A fitted model's guesses for materials that may not exist (not calculations)

With ML-r2SCAN, we obtain for ordered CdSe0.75S0.25 in Pmm2, no. 25 an electronic contribution to the dielectric constant from r2SCAN of 6.29. With ML-r2SCAN+rVV10 with HSE06 band edges, we obtain for single-layer palladium diselenide/gold(111) (remark: this method failed a lab check) a barrier height ΦBn of 0.87 eV. Calculations on La4Nb6O23W4Y2 in R-3, no. 148 with ML-r2SCAN yield a shear elastic modulus of 77 GPa. With ML-HSE06 + spin-orbit coupling, we obtain for the junction between Zn0.1875Cd0.8125Te and Cd0.125Mg0.875Te grown on CdTe(001) (remark: this method failed a lab check) a valence band offset ΔEv (positive if lower in Cd0.125Mg0.875Te) of 0.60 eV. With ML-r2SCAN, we obtain for AsI5Sr4 in C2/m, no. 12 a shear elastic modulus of 10.0 GPa. With ML-r2SCAN+rVV10, we obtain for a-Al2O3-GeO2-B2O3-Y2O3 (molar ratio 75:14.8:6.5:3.7) (remark: a learned potential made the glass) a Young modulus of 146 GPa. Calculations on ZrPd2Ir9 in P4/mmm with ML-r2SCAN yield an estimated energy gap of 0.00 eV. With ML-r2SCAN+rVV10 with HSE06 band edges, we obtain for Ga(010) on TiO2-ended BaTiO3(001) (cubic perovskite structure) a barrier height ΦBn of -0.02 eV. Calculations on NaBaUN3 in C2/c with ML-r2SCAN yield an electronic contribution to the dielectric constant from r2SCAN of 6.85. Calculations on ordered Si0.5Ge2.5Mo2 in P4/mmm, no. 123 with ML-r2SCAN yield a plasma frequency of 3.93 eV. Calculations on a-ZnO-GeO2-WO3 (molar ratio 65:30:5) with ML-r2SCAN (remark: a learned potential made the glass) yield an ε(0) of 11.6. With ML-r2SCAN with HSE06's shift, we obtain for amorphous Hf12Se83Te5 (remark: a learned potential made the glass; this method failed a lab check) an estimated band gap energy by the Tauc method of 1.34 eV.